Estimated by a model fitted to DFT

Task: estimate the ML-predicted HSE06 result for the +4 state of interstitial Pd in polar orthorhombic HfO2.
Answer: hopping barrier for long-range diffusion 3.09 eV

Q: What does surrogate r2SCAN give for Be migration by the interstitial mechanism in YF3 in Pnma (orthorhombic, charge +2)?
A: The migration barrier is 0.97 eV.

Task: estimate the ML-predicted HSE06 result for the interstitial I atom [-1] in α-quartz SiO2.
Answer: rate-limiting migration barrier 0.35 eV

Q: What does surrogate r2SCAN give for P_Ta + V_Ta complex in TaN in P-6m2 (WC-type)?
A: The hopping barrier for long-range diffusion is 3.71 eV.

Q: What does estimated r2SCAN give for Si atom at an interstitial site in the +2 charge state in bixbyite Y2O3?
A: The hopping barrier for long-range diffusion is 1.78 eV.

Q: What does estimated r2SCAN give for interstitial C diffusion in GeO2 in P42/mnm (rutile, charge +4)?
A: The migration energy is 1.25 eV.

Q: What does ML-predicted r2SCAN give for substitutional Si on the As sublattice diffusing with a As vacancy with charge +2 in GaAs (zinc-blende)?
A: The rate-limiting migration barrier is 2.26 eV.

Q: What does ML-predicted HSE06 give for the interstitial Fe atom with charge +3 in Sc2O3 (bixbyite)?
A: The migration energy is 1.56 eV.

Task: estimate the ML-predicted r2SCAN result for Si on interstitial sites carrying total charge -2 in AlAs (zinc-blende).
Answer: energy barrier for diffusion (excluding formation) 0.96 eV

Task: estimate the surrogate r2SCAN result for vacancy-mediated N diffusion in SiC in F-43m (3C, on Si's site, paired with a vacancy of Si, charge -1).
Answer: activation energy for migration 5.36 eV

Task: estimate the ML-estimated r2SCAN result for Hf atom at an interstitial site carrying total charge +2 in LaAlO3 (rhombohedral).
Answer: migration barrier 1.63 eV

Task: estimate the surrogate HSE06 result for the S interstitial [0] in Y3Al5O12 (garnet).
Answer: hopping barrier for long-range diffusion 0.92 eV

Q: What does ML-r2SCAN give for the +1 state of interstitial Mn in MgO in Fm-3m (rock-salt)?
A: The migration barrier is 0.41 eV.

Task: estimate the ML-HSE06 result for K hopping via vacancies in C in Fd-3m (diamond-cubic, on C's site, paired with a vacancy of C, charge +1).
Answer: migration barrier 8.96 eV

Task: estimate the ML-estimated r2SCAN result for Fe(i), q = +3 in YOF (rhombohedral).
Answer: energy barrier for diffusion (excluding formation) 1.58 eV

Task: estimate the ML-r2SCAN result for He atom at an interstitial site in Pt in Fm-3m (fcc).
Answer: migration barrier 0.48 eV

Task: estimate the ML-estimated r2SCAN result for the +4 state of the Zr interstitial in SiGe in F-43m (ordered zinc-blende).
Answer: energy barrier for diffusion (excluding formation) 1.81 eV

Task: estimate the ML-r2SCAN result for As in interstitial configuration [-1] in ZnSe (zinc-blende).
Answer: diffusion barrier 0.72 eV

Task: estimate the surrogate r2SCAN result for Ta(i) with charge +4 in HfSiO4 in I41/amd (zircon-type).
Answer: migration barrier 0.91 eV

Q: What does surrogate r2SCAN give for the interstitial S atom carrying total charge +2 in WSe2 (bulk 2H)?
A: The energy barrier for diffusion (excluding formation) is 1.22 eV.

Q: What does surrogate HSE06 give for interstitially diffusing Ta, q = +1 in Al2O3 (corundum)?
A: The rate-limiting migration barrier is 2.94 eV.

Task: estimate the ML-r2SCAN result for the interstitial Br atom with charge -1 in GaSb (zinc-blende).
Answer: hopping barrier for long-range diffusion 0.97 eV

Q: What does ML-predicted r2SCAN give for interstitially diffusing Mn in the -1 charge state in Si in Fd-3m (diamond-cubic)?
A: The migration energy is 0.71 eV.

Task: estimate the surrogate HSE06 result for interstitially diffusing He [0] in Ga2O3 (β-phase).
Answer: activation energy for migration 0.54 eV